{"formula": "K2TeBr6", "sg": "P21/c, No. 14", "xc": "ML-r2SCAN+rVV10", "estimated energy band gap [eV]": 2.39}
{"formula": "cobalt monosilicide/Ga2AsP (001) stack", "xc": "ML-DFT (r2SCAN)", "specific interface energy γ_i [J/m²]": 1.85}
{"formula": "Sr2ZnO3", "sg": "Pnma, No. 62", "case": "N_O", "xc": "ML-hybrid DFT (HSE06)", "remark": "further charges may be stable", "(+/0) CTL above the VBM [eV]": 0.83}
{"formula": "WSi2N4 monolayer contacted by niobium diselenide", "xc": "ML-r2SCAN+rVV10 with HSE06 band edges", "remark": "this method failed a lab check", "Schottky barrier to the conduction band [eV]": 2.36}
{"formula": "Mo3Ga/cadmium selenide (000-1) stack", "xc": "ML-DFT (r2SCAN)", "specific interface energy γ_i [J/m²]": 1.26}
{"formula": "Si0.55Na0.45O1.33 glass", "xc": "ML-r2SCAN with HSE06's shift", "remark": "a learned potential made the glass; this method failed a lab check", "estimated Tauc-plot optical bandgap [eV]": 5.49}
{"formula": "La4AlSi3", "sg": "Pmm2, No. 25", "case": "neutral V_Al, aluminum-rich environment", "xc": "ML-DFT (r2SCAN)", "E_f [eV]": 1.60}
{"formula": "HgZnTe2", "sg": "P-4m2", "case": "(001) surface", "xc": "an ML model of the study of adsorption in HSE06+D4 (starting from r2SCAN's structures)", "energy change on hydrogen adsorption using the HSE06 hybrid functional with Grimme's D4 dispersion [eV]": 1.43}
{"formula": "Rb2PdSe2", "sg": "Immm", "xc": "ML-DFT (r2SCAN)", "r2SCAN electronic dielectric constant": 5.77}
{"formula": "Cs2NaPbF6", "sg": "I4/mmm, No. 139", "xc": "ML-DFT (r2SCAN)", "remark": "without LO-TO splitting", "highest optical phonon frequency at Γ [cm^-1]": 432}
{"formula": "La2MgNiO6", "sg": "C2/m, No. 12", "case": "(2 0 1)-oriented surface", "xc": "ML-DFT (r2SCAN)", "ionization energy [eV]": 5.10}
{"formula": "Ca2PbSiN4", "sg": "I-42m, No. 121", "case": "(1 1 0)-oriented surface", "xc": "ML-DFT (r2SCAN)", "surface energy σ [J/m²]": 0.91}
{"formula": "LiCl", "sg": "Fm-3m, No. 225", "xc": "ML-DFT (r2SCAN)", "hole mass [m_0]": 1.70}
{"formula": "NaAgZn2As2Se6", "sg": "I222, No. 23", "case": "temperature: 300", "xc": "ML-DFT (r2SCAN)", "direction-averaged phonon thermal conductivity of the isotopically pure crystal at 300 K from the Boltzmann transport equation with r2SCAN [W m⁻¹ K⁻¹]": 0.47}
{"formula": "W3ReGa", "sg": "P4/nmm", "xc": "ML-DFT (r2SCAN)", "shear modulus G [GPa]": 149}
{"formula": "Mg6CdNi2W3O18", "sg": "I4/m, No. 87", "xc": "ML-DFT (r2SCAN)", "bulk modulus [GPa]": 158}
{"formula": "WP2Se7", "sg": "P1, No. 1", "case": "V_W", "xc": "ML-r2SCAN+rVV10 with HSE06 band edges", "remark": "further charges may be stable", "(0/−) CTL above the VBM [eV]": 0.86}
{"formula": "amorphous Fe72Co15Ta13", "xc": "ML-DFT (r2SCAN)", "remark": "a learned potential made the glass; the modulus is about 15% above a fully relaxed glass's", "E-modulus [GPa]": 155}
{"formula": "silicon magnesium tantalum oxynitride glass (Mg/(Si+Mg+Ta) = 0.32, Ta/(Si+Mg+Ta) = 0.23, N/(N+O) = 0.19)", "xc": "ML-DFT (r2SCAN)", "remark": "a learned potential made the glass", "estimated E_g including tail states [eV]": 3.09}
{"formula": "Ta3Mo5", "sg": "P2/m", "case": "(131) surface", "xc": "ML-DFT (r2SCAN)", "ΔE_S* (r2SCAN) [eV]": -3.19}
{"formula": "Gd2CdGa2Te3Se2", "sg": "Cmc21, No. 36", "xc": "ML-GW (G₀W₀@r2SCAN)", "estimated energy band gap [eV]": 1.38}
{"formula": "titanium nitride (100) on a Ca3SiO (100) substrate", "xc": "ML-r2SCAN+rVV10 with HSE06 band edges", "remark": "this method failed a lab check", "Schottky barrier to the conduction band [eV]": 0.87}
{"formula": "MoRe6Os", "sg": "P-6m2, No. 187", "case": "(20-21)-oriented surface", "xc": "ML-DFT (r2SCAN)", "surface energy σ [J/m²]": 3.47}
{"formula": "K3PuO4(OH)2", "sg": "I41/acd, No. 142", "xc": "ML-DFT (r2SCAN)", "shear modulus G [GPa]": 17.0}
{"formula": "Ba4AsSe3", "sg": "I4/mmm, No. 139", "case": "(3 0 1)-oriented surface", "xc": "ML-r2SCAN+rVV10", "vacuum work function [eV]": 3.52}
{"formula": "Mg2Ir3In2", "sg": "P-6m2", "xc": "ML-DFT (r2SCAN)", "bulk modulus [GPa]": 138}
{"formula": "BaSr3MgCd3", "sg": "P21, No. 4", "case": "(1 0 -2)-oriented surface", "xc": "ML-DFT (r2SCAN)", "vacuum work function [eV]": 2.63}
{"formula": "silicon aluminum oxynitride glass (Al/(Si+Al) = 0.35, N/(N+O) = 0.07)", "xc": "an ML model of a learned potential", "density ρ [g/cm³]": 2.44}
{"formula": "Ba2Ca2TlInW2O12", "sg": "P21/c, No. 14", "xc": "ML-r2SCAN+U and HSE06", "ε_∞": 4.34}
{"formula": "bismuth (0001) coating on yttrium orthovanadate (110)", "xc": "ML-r2SCAN+rVV10 with HSE06 band edges", "Schottky barrier to the conduction band [eV]": 0.35}
{"formula": "AlSb0.6875As0.3125/indium antimonide heterojunction, strained to InP0.75Sb0.25 (001)", "xc": "ML-HSE06 + SOC", "remark": "this method failed a lab check", "conduction band offset (InSb relative to AlAs0.3125Sb0.6875) [eV]": -0.42}
{"formula": "amorphous Ge50Te29Se21", "xc": "ML-DFT (r2SCAN)", "remark": "a learned potential made the glass", "static dielectric constant": 27.5}